Machine-learning estimates, not calculations

{"formula": "α-Al(110)/hexagonal Sr(0001) interface", "xc": "ML-estimated r2SCAN+rVV10", "work of separation per unit area [J/m^2]": 1.64}
{"formula": "Pm-3m LiTl(111) on I4/mmm Ba2ZrO4(001)", "xc": "ML-estimated r2SCAN+rVV10", "remark": "this method failed a lab check: work of separation", "work of separation per unit area [J/m^2]": 1.14}
{"formula": "monoclinic TaSb₂(101̄)/tetragonal Mo₅Ge₃(101) interface", "xc": "ML-estimated r2SCAN+rVV10", "work of separation per unit area [J/m^2]": 2.13}
{"formula": "B2 ErMg(110)/cubic TiNiSn(110) interface", "xc": "ML-estimated r2SCAN+rVV10", "remark": "this method failed a lab check: work of separation", "work of separation per unit area [J/m^2]": 2.91}
{"formula": "tetragonal Nb₃B₂(110)/cubic BP(110) interface", "xc": "ML-estimated r2SCAN+rVV10", "remark": "this method failed a lab check: work of separation", "work of separation per unit area [J/m^2]": 4.19}
{"formula": "zircon-type GdVO₄(110)/orthorhombic K₂PtS₂(001) interface", "xc": "ML-estimated r2SCAN+rVV10", "work of separation per unit area [J/m^2]": 0.39}
{"formula": "β′-TaRu(111)/rock-salt MgO(100) interface", "xc": "ML-estimated r2SCAN+rVV10", "remark": "this method failed a lab check: work of separation", "work of separation per unit area [J/m^2]": 1.29}
{"formula": "cubic YZn(111)/tetragonal TiAl(101) interface", "xc": "ML-estimated r2SCAN+rVV10", "work of separation per unit area [J/m^2]": 2.81}